# Machine-learning estimates for possibly hypothetical materials (not calculations)

With ML-DFT-r2SCAN, we obtain for Rb3AsO4 in Pnma an effective hole mass of 14.5 m₀. Calculations on the (132) facet of Mn3LaBaTe2HN3 in P-1, No. 2 with ML-DFT-r2SCAN yield an E_surf of 0.53 J/m^2. With ML-r2SCAN+rVV10, we obtain for Rb2Ag2PdBr6 in C2/m an average electron effective mass of 3.3 m₀. Calculations on the a-SiO2/a-HfO2 heterostructure with a ternary oxide interlayer of 75 cation% P and 25 cation% Sn with ML-DFT-r2SCAN (remark: a learned potential made the glass; this method failed a lab check; the HfO2 is largely crystalline) yield a ΔVt of -0.425 V. Calculations on GaCo2YN in Cmcm, No. 63 with ML-DFT-r2SCAN yield a plasma frequency ωp of 2.52 eV. With ML-DFT-r2SCAN, we obtain for the (10-12) facet of MgBa2H6 in P-3m1, No. 164 (from the bulk band edges) a valence band maximum below the vacuum level of 5.09 eV. With ML-r2SCAN+rVV10, we obtain for Cs2GeTe4 in C2/m (at 300 K) an isotopically pure lattice thermal conductivity of 0.34 W/m·K. Calculations on LiRb2BP2 in C2/m, No. 12 with ML-r2SCAN+U+rVV10 yield a bulk modulus K of 22.0 GPa. Calculations on Fr migration by the vacancy mechanism in Fr2S2O7 in P-1 (charge: 3, path: the easiest) with ML-r2SCAN+rVV10 on a learned potential's paths yield an activation barrier for hopping of 0.56 eV. With ML-r2SCAN+rVV10 with HSE06 band edges, we obtain for the calcium fluoride (111) (Fm-3m)/cadmium telluride (111)A (F-43m) interface, coincidence cell 2 a barrier height for holes going from the film to the substrate of -5.10 eV. Calculations on a-S0.42Si0.29Y0.15Se0.14 with ML-r2SCAN+rVV10 (remark: a learned potential made the glass) yield a gravimetric density of 3.12 g cm⁻³. Calculations on a Sr_{S} center in NdKS2 in R-3m, No. 166 with ML-r2SCAN+rVV10 with HSE06 band edges (remark: further charges may be stable; 4f levels left out) yield a (+/0) thermodynamic transition level above the valence band edge of 2.88 eV. With ML-r2SCAN+rVV10, we obtain for NaGe6Bi18 in P4/mnc, No. 128 a predicted band-gap energy of 0.00 eV. With ML-r2SCAN on a learned potential's paths, we obtain for Mg migration by the vacancy mechanism in Mg2ZrO4 in Fd-3m (charge: 2, path: the easiest) an activation barrier for hopping of 1.13 eV. With ML-DFT-r2SCAN, we obtain for Ta2Nb4SbS7 in Pm a predicted band-gap energy of 0.00 eV. With ML-r2SCAN+rVV10, we obtain for Ta5Ga2Sb in Fmmm a predicted band-gap energy of 0.00 eV. Calculations on Be3LiNaO4 in Pmn21, No. 31 with ML-DFT-r2SCAN yield a bulk modulus K of 148 GPa. With ML-DFT-HSE06, we obtain for HfK2Cs2O4 in C2/m, No. 12 a predicted band-gap energy of 4.11 eV. Calculations on Hg6Ag3Ni5Tl3Se20 in Cmcm, No. 63 with ML-DFT-r2SCAN yield a G of 13.5 GPa. With ML-DFT-r2SCAN, we obtain for AcTlTe2 in R-3m, No. 166 (remark: without LO-TO splitting) a maximum zone-center phonon frequency (no LO-TO splitting) of 116 1/cm. With ML-r2SCAN+rVV10 with HSE06 band edges, we obtain for the Si3Ge(110) (P-4m2) [diamond structure (100)]/Cu2HgSiTe4(001) (I-42m) interface a barrier height for holes going from the film to the substrate of 0.10 eV. Calculations on amorphous Si65Al32Y3 oxynitride with 68% N with ML-r2SCAN+rVV10 (remark: a learned potential made the glass) yield a formation energy of -1.74 eV atom⁻¹. With ML-r2SCAN+rVV10, we obtain for ScZr2Y3Ba2S12 in P-6m2, No. 187 an average electron effective mass of 0.86 m₀. Calculations on LaPd3 on SiGe(001) with ML-r2SCAN with HSE06 band edges (remark: this method failed a lab check) yield a Schottky barrier Φn of 0.63 eV.